Estimates, from a fitted model

For each compound: ML-estimated elastic constant C12 [GPa]; ML-estimated formation energy [eV/atom]
Pt0.98Au0.02 250 0.03
Ru2B 230 -0.15
ScAlCu2 90 -0.41
NaLi2Ge3N5 57 -0.50
WSi 180 -0.24
Ni0.9Rh0.1VMnSi 150 -0.45
PbMg0.1Nb0.9O3 72 -2.29
Ni(KS)2 (P-3m1) 18 -1.02
Ba0.95Pb0.05LiI3 13 -1.77
Fe0.67Ni0.33 110 -0.01
Zr(ReO4)2 62 -2.18
yttrium zirconate 100 -3.84
TiPb2 44 -0.13
Pr0.01La0.99Sb (Fm-3m, no. 225) 17 -1.35
Cl8C3 3.7 -0.19
Yb2Li3Hf2AsO11 65 -3.11
La0.48Gd0.52 23 -0.05
NiFeO2 120 -1.37
Ni1.8Fe1.2Si 170 -0.38
Co0.7Mn0.3 150 -0.11
Hf0.57Zr0.43 71 -0.06
Rb5Cd3Ni2F15 43 -2.65
NaCd(NO2)3 24 -0.67
Sr6HfO8 53 -3.28